Mg₂Zn₃Se₅ (I4̄m2), missing selenium atom, in the growth that favours it most by ML-r2SCAN+rVV10 with HSE06 band edges (remark: further charges may be stable) -> energy of defect formation with the Fermi level at the gap centre 2.09 eV
Fm-3m Ba2MgWO6(111) on R-3m Ba2NF(10-14) by ML-r2SCAN+rVV10 with HSE06 band edges -> valence band step from Ba₂NF to Ba₂MgWO₆ -2.55 eV
Ge₄Se₅ (I4/m) by ML-r²SCAN -> ρ(300 K) 64 μΩ·cm
Ba4IrSn (C2/c) by ML-r²SCAN -> enthalpy of formation -0.43 eV per atom